This document contains no calculations or measurements, only machine-learned estimates of what each named method would give. Some random noise has been added.

With surrogate HSE06, the defect-pair binding energy for S substituting for O directly beside interstitial H in anatase TiO2 (remark: all defects neutral) is 0.27 eV.
We consider Ru at a site normally held by Ti and substitutional As on the O site on neighbouring sites in tetragonal SrTiO3, for which the surrogate HSE06 pair dissociation energy (energy needed to split the neutral pair into isolated neutral defects) is 1.61 eV.
Surrogate HSE06 puts the neutral complex binding energy for an interstitial C atom as a nearest neighbour of a single N interstitial in Si3N4 at 4.3 eV.
We report the surrogate HSE06 binding energy (energy released when two neutral defects form a neutral pair) for the 1NN complex of the Mn interstitial with interstitial C in HfO2 (P21/c) as 3.7 eV.
For the binding energy (cost of moving the two defects far apart, all species neutral) of a defect pair in rhombohedral LaAlO3 with the Ta_i defect next to Zr substituting for La, surrogate HSE06 yields 3.2 eV.
Modelling Au at a site normally held by B next to a single H atom replacing N in BN (F-43m) (remark: all defects neutral) with surrogate HSE06, one finds that the defect-pair binding energy is 6.6 eV.
The pairing energy (isolated neutral defects minus neutral pair, positive if bound) for a defect pair in bulk 2H-WS2 with the Si-on-W substitution next to the Ti interstitial, according to surrogate HSE06, is about 2.1 eV.
With surrogate HSE06, the pair binding strength (energy by which the neutral pair lies below its separate neutral constituents) for vanadium on the Zn sublattice directly beside C occupying one Te site in ZnTe is 2.9 eV.
